Estimates for ideal, clean interfaces

Task: estimate the surrogate r²SCAN+rVV10 result for rutile-structured GeO₂(101) with a CuPd(110) overlayer (remark: this method failed a lab check: a work of adhesion's change between two substrates).
Answer: work of separation 1.65 J/m²

Task: estimate the surrogate r²SCAN+rVV10 result for I4/mcm Mo2B(001) on Fm-3m Rh(100).
Answer: work of separation 6.28 J/m²

Q: What does surrogate r²SCAN+rVV10 give for the hexagonal Ti₂AlC(0001)/tetragonal CuBSe₂(101) interface (remark: this method failed a lab check: work of separation)?
A: The work of separation is 2.97 J/m².

Task: estimate the surrogate r²SCAN+rVV10 result for the cubic LuMg(110)/tetragonal HgCdTe₂(100) [zincblende (110)] interface (remark: this method failed a lab check: work of separation).
Answer: work of separation 1.92 J/m²